Estimates for ideal, clean interfaces

## P42/mnm CoGa3(100) on Pnma TiB(001)
ML-estimated r2SCAN+rVV10 results
interfacial work of separation: 3.95 J/m^2

## LaTe(100)/FeAl₆(001) interface
ML-estimated r2SCAN+rVV10 results
interfacial work of separation: 1.27 J/m^2

## HfIr₃(110)/Ta₃B₂(110) interface
ML-estimated r2SCAN+rVV10 results
interfacial work of separation: 5.83 J/m^2

## ZrGe₂(010)/Cu₂ZnSnS₄(001) interface
ML-estimated r2SCAN+rVV10 results
remark: this method failed a lab check: work of separation
interfacial work of separation: 2.14 J/m^2

## Pt₂Si(101)/BaS₃(100) interface
ML-estimated r2SCAN+rVV10 results
remark: this method failed a lab check: work of separation
interfacial work of separation: 1.21 J/m^2

## NiAs(101̄0)/FeCo(110) interface
ML-estimated r2SCAN+rVV10 results
interfacial work of separation: 2.8 J/m^2

## K(100)/Bi₂TeO₅(100) interface
ML-estimated r2SCAN+rVV10 results
remark: this method failed a lab check: work of separation
interfacial work of separation: 0.57 J/m^2

## CoAl(100)/CdCl₂(0001) interface
ML-estimated r2SCAN+rVV10 results
remark: this method failed a lab check: work of separation
interfacial work of separation: 1.31 J/m^2

## TiH₂(101)/TiO₂(110) [P4₂/mnm] interface
ML-estimated r2SCAN+rVV10 results
remark: this method failed a lab check: work of separation
interfacial work of separation: 1.41 J/m^2

## LuPd(110)/TiAl(101) interface
ML-estimated r2SCAN+rVV10 results
interfacial work of separation: 2.68 J/m^2

## PtSn₂(111)/BaNbO₃(100) interface
ML-estimated r2SCAN+rVV10 results
interfacial work of separation: 1.21 J/m^2

## NbSi₂(0001)/Cu₂SnTe₃(010) interface
ML-estimated r2SCAN+rVV10 results
interfacial work of separation: 1.54 J/m^2

## P42/mnm RuIn3(101) on Fd-3m Lu2Ti2O7(110)
ML-estimated r2SCAN+rVV10 results
interfacial work of separation: 1.12 J/m^2

## TiAl₃(001)/V(110) interface
ML-estimated r2SCAN+rVV10 results
interfacial work of separation: 4.04 J/m^2

## P4/nmm SrHCl(001) on Cmme Pb2OClF(010)
ML-estimated r2SCAN+rVV10 results
interfacial work of separation: 0.33 J/m^2

## P41212 SiO2(101) on Fd-3m C(111)
ML-estimated r2SCAN+rVV10 results
interfacial work of separation: 2.45 J/m^2